Surrogate-model predictions

Formula	Functional	Ideal work of separation (W_sep) [J/m2]
P63/mmc Sr(10-10) on P63/mmc Tm(0001)	ML-r2SCAN+rVV10	1.4